# Estimates from a network trained on simulations for possibly hypothetical materials (not calculations)

| Formula | Method | Remark | Electron Schottky barrier [eV] |
|---|---|---|---|
| Fm-3m YSe (100)/P21/m HfSe3 (001) interface | ML-r²SCAN+rVV10 with HSE06 band edges | this method failed a lab check | 0.18 |
| C2/m TaAs2 (100)/F-43m ZnS (110) interface | ML-r²SCAN+rVV10 with HSE06 band edges | this method failed a lab check | 1.45 |
| I41/amd Sn (110)/P42/mnm MnF2 (100) interface | ML-r²SCAN+rVV10 with HSE06 band edges | this method failed a lab check | 2.32 |
| P213 PtAl (100)/C2/m Ga4GeO8 (20-1) interface | ML-r²SCAN+rVV10 with HSE06 band edges | this method failed a lab check | 0.08 |
| P21/m HfTe3(10-1) on R-3 BaSnF6(11-20) | ML-r²SCAN+rVV10 with HSE06 band edges | this method failed a lab check | 1.21 |
| P63/mmc AuSn(0001) on Cmc21 Sr2Nb2O7(010) | ML-r²SCAN+rVV10 with HSE06 band edges | this method failed a lab check | 0.23 |
| Fm-3m ScAs (100)/C2/m BiS2 (110) interface | ML-r²SCAN+rVV10 with HSE06 band edges | this method failed a lab check | 0.38 |
| Pm-3m ScAl3(100) on I4/mmm Sr4P2O(001) | ML-r²SCAN+rVV10 with HSE06 band edges | this method failed a lab check | 0.25 |
| Pm-3m LaZn(100) on I4/mmm Sr4P2O(101) | ML-r²SCAN+rVV10 with HSE06 band edges | this method failed a lab check | 0.41 |
| P6/mmm TaB2 (0001)/Fd-3m Si (111) interface | ML-r²SCAN+rVV10 with HSE06 band edges | this method failed a lab check | 0.39 |
| Fm-3m Au (100)/I-42m Ag2ZnSnS4 (103) interface | ML-r²SCAN+rVV10 with HSE06 band edges | this method failed a lab check | 0.55 |
| Fm-3m ErAs(100) on Cmc21 SrBi2Ta2O9(100) | ML-r²SCAN+rVV10 with HSE06 band edges | this method failed a lab check; 4f levels left out | 0.65 |
| Cmcm ScGe2 (010)/F-43m SiC (110) interface | ML-r²SCAN+rVV10 with HSE06 band edges | this method failed a lab check | 0.53 |
| Fm-3m YP (100)/C2/c Y2SiO5 (20-1) interface | ML-r²SCAN+rVV10 with HSE06 band edges | this method failed a lab check | 2.46 |
| Pm-3m YbIn(110) on F-43m ZnS(110), fit 4 | ML-r²SCAN+rVV10 with HSE06 band edges | this method failed a lab check | 1.09 |
| Fd-3m NdMg2 (110)/I4/mmm Sm2O2Te (103) interface | ML-r²SCAN+rVV10 with HSE06 band edges | this method failed a lab check; 4f levels left out | 0.28 |
| Fm-3m YH2 (111)/F-43m BeS (110) interface | ML-r²SCAN+rVV10 with HSE06 band edges | this method failed a lab check | 1.00 |
| Fm-3m Co2MnSi (110)/C2/c Al2Ge2O7 (100) interface | ML-r²SCAN+rVV10 with HSE06 band edges | this method failed a lab check | 2.03 |
| R-3m Sb (0001)/I4/mmm La2O2Te (103) interface | ML-r²SCAN+rVV10 with HSE06 band edges | this method failed a lab check | 2.08 |
| Cmce Ga (001)/P2/c ScTaO4 (110) interface, lattice match 3 | ML-r²SCAN+rVV10 with HSE06 band edges | this method failed a lab check | 1.40 |
| Fm-3m HoTe(100) on I-42d AgGaSe2(101) | ML-r²SCAN+rVV10 with HSE06 band edges | this method failed a lab check; 4f levels left out | 0.05 |
| P4/mbm Mo3B2(201) on Fddd Cu2SeO4(011) | ML-r²SCAN+rVV10 with HSE06 band edges | this method failed a lab check | 1.04 |
| R-3m PdCoO2 (01-12)/P3121 GeO2 (10-11) interface | ML-r²SCAN+rVV10 with HSE06 band edges | this method failed a lab check | 1.60 |
| P63/mmc Re(0001) on Imma SiB3(010) | ML-r²SCAN+rVV10 with HSE06 band edges | this method failed a lab check | 0.81 |
| Pbam Y4C5 (010)/Fd-3m Si (110) interface | ML-r²SCAN+rVV10 with HSE06 band edges | this method failed a lab check | 0.54 |
| Fm-3m TiN (100)/P21/m PbTi3O7 (001) interface | ML-r²SCAN+rVV10 with HSE06 band edges | this method failed a lab check | 0.46 |
| P6/mmm ThNi2 (0001)/F-43m SiC (110) interface | ML-r²SCAN+rVV10 with HSE06 band edges | this method failed a lab check | 0.66 |
| R-3m PtCoO2 (0001)/R-3m BaSiF6 (10-10) interface | ML-r²SCAN+rVV10 with HSE06 band edges | this method failed a lab check | 3.97 |
| R-3m Bi(01-15) on Ia-3 Dy2O3(110) | ML-r²SCAN+rVV10 with HSE06 band edges | this method failed a lab check; 4f levels left out | 2.57 |
| P4/nmm CuMnAs (100)/P42/nmc ZrO2 (101) interface, lattice match 3 | ML-r²SCAN+rVV10 with HSE06 band edges | this method failed a lab check | 1.37 |
| C2/m TaAs2 (20-1)/F-43m CdSe (110) interface | ML-r²SCAN+rVV10 with HSE06 band edges | this method failed a lab check | -0.02 |
| R-3m HgIn (10-14)/Pa-3 PtP2 (100) interface | ML-r²SCAN+rVV10 with HSE06 band edges | this method failed a lab check | 1.06 |